| crystal | space group | case | method | remark | result |
|---|---|---|---|---|---|
| Na3AgF7 | Cm | Zn on Na's site, in the growth that favours it most | ML-r2SCAN with HSE06 band edges | further charges may be stable | midgap formation energy 0.02 eV |
| Mg2Ni3O8 | C2/m | Rh on Ni's site | an ML model of the study of a defect (r2SCAN, against HSE06's band edges) | further charges may be stable | defect formation energy (DFE) with E_F at the center of the band gap, under defect-favoring growth conditions 0.21 eV |
| rhombohedral AlPSZn | R3m | substitutional vanadium on the Al site | an ML model of the study of a defect (r2SCAN, against HSE06's band edges, with one trapped carrier's self-interaction removed) | further charges may be stable | defect formation energy (DFE) with E_F at the center of the band gap, under defect-favoring growth conditions 1.45 eV |
| rhombohedral Na4S8Sc3U | R-3m | Na monovacancy (VNa), optimal growth conditions for forming the defect | ML-r2SCAN+rVV10 with HSE06 band edges | further charges may be stable | midgap formation energy 0.02 eV |
| triclinic ordered Sb2Se0.75S2.25 | P-1 | H at an interstitial site (H_i) | an ML model of the study of a defect (r2SCAN+rVV10, against HSE06's band edges) | further charges may be stable | defect formation energy (DFE) with E_F at the center of the band gap, under defect-favoring growth conditions 0.81 eV |
| trigonal mercury sulfide | P3221 | Fe at an interstitial site (Fe_i) | an ML model of the study of a defect (r2SCAN+rVV10, against HSE06's band edges) | further charges may be stable | defect formation energy (DFE) with E_F at the center of the band gap, under defect-favoring growth conditions 1.41 eV |
| Ba2Ge | Pnma | interstitial H, in the growth that favours it most | ML-r2SCAN with HSE06 band edges | further charges may be stable | midgap formation energy 0.51 eV |
| rhombohedral Ge3O12W2 | R-3c | O-on-W antisite (OW), optimal growth conditions for forming the defect | ML-r2SCAN with HSE06 band edges | further charges may be stable | midgap formation energy 7.50 eV |
| monoclinic NOS2Y3 | C2/m | substitutional C on the N site (CN), optimal growth conditions for forming the defect | ML-r2SCAN with HSE06 band edges | further charges may be stable | midgap formation energy 2.18 eV |
| In4Sn3O12 | P-1 | interstitial Al | an ML model of the study of a defect (r2SCAN, against HSE06's band edges) | further charges may be stable | defect formation energy (DFE) with E_F at the center of the band gap, under defect-favoring growth conditions -2.04 eV |
| luzonite-type In0.25Ga0.75As | - | substitutional Li on the In site (LiIn), optimal growth conditions for forming the defect | ML-r2SCAN+rVV10 with HSE06 band edges | further charges may be stable | midgap formation energy 1.18 eV |
| In2Se2S | I41md | N on Se's site, in the growth that favours it most | ML-r2SCAN+rVV10 with HSE06 band edges | further charges may be stable | midgap formation energy 2.90 eV |
| triclinic PSScSe3 | P-1 | S self-interstitial (S_i), optimal growth conditions for forming the defect | ML-r2SCAN+rVV10 with HSE06 band edges | further charges may be stable | midgap formation energy 1.12 eV |
| trigonal Ca2Sn | P-3m1 | H at an interstitial site (H_i) | an ML model of the study of a defect (r2SCAN+rVV10, against HSE06's band edges, with one trapped carrier's self-interaction removed) | further charges may be stable | defect formation energy (DFE) with E_F at the center of the band gap, under defect-favoring growth conditions 0.53 eV |
| monoclinic LaO9V3 | P21/m | substitutional Si on the vanadium site (Si_V), optimal growth conditions for forming the defect | ML-r2SCAN with HSE06 band edges | further charges may be stable | midgap formation energy 1.70 eV |
| monoclinic tantalum oxynitride | C2/m | Zn at an interstitial site (Zn_i) | an ML model of the study of a defect (r2SCAN, against HSE06's band edges) | further charges may be stable | defect formation energy (DFE) with E_F at the center of the band gap, under defect-favoring growth conditions -0.37 eV |